spodumene (AlLiO<sub>6</sub>Si<sub>2</sub>), F replacing O by ML-HSE06 (remark: further charges may be stable) → acceptor level (0/−) above E<sub>v</sub> 6.12 eV